A fitted model's guesses for real and hypothetical materials:

amorphous Se-As-Te (20 at.% As and 11 at.% Te, balance Se) was studied in ML-r²SCAN+D3 (remark: a learned potential made the glass), where its estimated band gap excluding tail states equals 1.42 eV.